Estimated by a model fitted to DFT

α-quartz SiO2, complex of substitutional Cd on the Si sublattice and Zr in place of one Si atom; estimated HSE06; energy lowering upon pairing, Cd_Si(-2) + Zr_Si(0) → Cd_Si–Zr_Si(-2) -0.03 eV
beta-Ga2O3 in C2/m, F_O-Li_i complex; surrogate HSE06; neutral complex dissociation energy -0.39 eV
monoclinic HfO2, As on O's site next to K on Hf's site; ML-HSE06; energy gain upon As_O(-1) + K_Hf(-3) → As_O–K_Hf(-4) -0.39 eV
4H-SiC, vacancy on the C sublattice immediately neighbouring W on the Si sublattice; ML-estimated HSE06; binding energy (positive if they attract) (W_Si(0) + v_C(-1) → W_Si–v_C(-1)) 3.8 eV
θ-Al2O3 in C2/m, first-neighbour pair formed by a single In atom replacing Al and the W-on-Al substitution; ML-HSE06; binding energy with the Fermi level at the conduction band's bottom 0.24 eV
wurtzite GaN, C_N-Fe_i pair; ML-HSE06; complex binding energy for total charge +3 1.81 eV
cubic In2O3, H_i interstitial beside As replacing an In atom; surrogate HSE06; equilibrium binding energy at the conduction band's bottom 0.76 eV
HfZrO4 in Pc, W_Hf substitution beside P in place of one O atom, an ordered alloy; ML-estimated HSE06; Fermi-level-dependent binding energy at the conduction band's bottom 0.15 eV